Compound; Space group; Method; Plasma energy ħω_p [eV]
Os2Ni3Fe6Zr12Mg; P4/mmm, tetragonal; ML-r2SCAN+rVV10; 2.99
BeSr6Sb2; P-62m, hexagonal; ML-DFT (r2SCAN); 1.24
Pt6PdB3; P1, triclinic; ML-DFT (r2SCAN); 3.88
InCu3Pt12; P4/mmm, tetragonal; ML-DFT (r2SCAN); 5.21